Estimates, from a fitted model

For each compound: ML-estimated highest phonon frequency [cm⁻¹]; ML-estimated bulk modulus K [GPa]; ML-estimated hardness [GPa]; ML-estimated Youngs modulus [GPa]
MgGe2Sb8Te15 | 186, 35.7, 0.69, 49
Na2ErH7PtO7 | 2700, 54, 2.26, 63
NdSmO3 | 577, 143, 6.9, 170
TlBr3 | 220, 12.7, 0.394, 15
Cs2KMnN6O6 | 1725, 26.3, 1.43, 28
TaSb | 212, 138, 4.14, 190
SrPCdF | 312, 62, 3.61, 90
Ag2GeF6 | 635, 42.1, 1.47, 29
LaAl3H12 | 1867, 32.8, 4.28, 62
RbRuSn2 | 251, 30.4, 2.42, 42
Re0.94W0.06 | 159, 372, 6.9, 450
SrTePb2O6 | 712, 95, 4.07, 110
Ta2TlPt | 191, 178, 4.33, 140
Ba2MnTe4SeO14 | 839, 47.7, 3.48, 62
Ag2PdCl3.2Br0.8 | 326, 25.0, 0.65, 19
PrGa3(BO3)4 | 1340, 167, 10.9, 170